Learned estimates of DFT results (not calculations):

ML-DFT (r2SCAN) run on As4Si3 (space group I-43d) finished: Debye characteristic temperature = 390 K
ML-DFT (r2SCAN) run on BaRh3Ni2 (space group P6/mmm) finished: Debye characteristic temperature = 332 K
ML-DFT (r2SCAN) run on Li2Ti15Al12Ag (space group Pmn2_1) finished: Debye characteristic temperature = 533 K
ML-DFT (r2SCAN) run on TaWC (space group P3m1) finished: Debye characteristic temperature = 464 K
ML-r2SCAN+rVV10 run on Mn3Bi2 (space group P-3m1) finished: Debye characteristic temperature = 177 K
ML-DFT (r2SCAN) run on SrTaNbIn2 (space group I-4m2) finished: Debye characteristic temperature = 211 K
ML-DFT (r2SCAN) run on MnPt9In2 (space group P4/mmm) finished: Debye characteristic temperature = 265 K
ML-DFT (r2SCAN) run on Ac4VN2 (space group Cmcm) finished: Debye characteristic temperature = 210 K
ML-DFT (r2SCAN) run on TiIn2Ge (space group Pmmn) finished: Debye characteristic temperature = 260 K
ML-DFT (r2SCAN) run on AlZnGa (space group C2/m) finished: Debye characteristic temperature = 251 K
ML-DFT (r2SCAN) run on Tm3Zn3Ga (space group Imm2) finished: Debye characteristic temperature = 276 K
ML-DFT (r2SCAN) run on Sr8Ag3Au2 (space group P2/m) finished: Debye characteristic temperature = 142 K
ML-DFT (r2SCAN) run on A15 Ta3Pt finished: Debye characteristic temperature = 317 K
ML-DFT (r2SCAN) run on Nd2YAg3W6O24 (space group P-6m2) finished: Debye characteristic temperature = 306 K
ML-DFT (r2SCAN) run on Dy5Ru2Te2 (space group P4_222) finished: Debye characteristic temperature = 211 K
ML-DFT (r2SCAN) run on Zn2Si2IrPt3 (space group P4/mmm) finished: Debye characteristic temperature = 299 K
ML-DFT (r2SCAN) run on ScNbTa4 (space group C2/m) finished: Debye characteristic temperature = 246 K
ML-DFT (r2SCAN) run on NbBi2 (space group I-43d) finished: Debye characteristic temperature = 227 K
ML-DFT (r2SCAN) run on Dy5Ga2Bi (space group I4/mcm) finished: Debye characteristic temperature = 213 K
ML-DFT (r2SCAN) run on TcAg2Zn (space group Fm-3m) finished: Debye characteristic temperature = 253 K
ML-DFT (r2SCAN) run on ordered YSb0.5P0.5 (space group P6_3/mmc) finished: Debye characteristic temperature = 339 K
ML-DFT (r2SCAN) run on Sc5TiGa6 (space group C2/m) finished: Debye characteristic temperature = 368 K
ML-DFT (r2SCAN) run on V4Fe4Ge7 (space group R-3m) finished: Debye characteristic temperature = 470 K
ML-DFT (r2SCAN) run on MoRhGa5 (space group P4/mmm) finished: Debye characteristic temperature = 337 K
ML-DFT (r2SCAN) run on La3O2Se2 (space group C2/m) finished: Debye characteristic temperature = 275 K
ML-DFT (r2SCAN) run on TmAu (space group Cmcm) finished: Debye characteristic temperature = 143 K
ML-DFT (r2SCAN) run on MnFe3O4 (space group P-42_1m) finished: Debye characteristic temperature = 403 K
ML-DFT (r2SCAN) run on Hf3Ga (space group P4_2/n) finished: Debye characteristic temperature = 266 K
ML-DFT (r2SCAN) run on MoMnIr6 (space group P4/mmm) finished: Debye characteristic temperature = 448 K
ML-DFT (r2SCAN) run on Y2OMn (space group P4/mmm) finished: Debye characteristic temperature = 386 K
ML-DFT (r2SCAN) run on Fe6In2N (space group P4/mmm) finished: Debye characteristic temperature = 375 K
ML-DFT (r2SCAN) run on Mg3Bi2P2Pt4 (space group C2/m) finished: Debye characteristic temperature = 208 K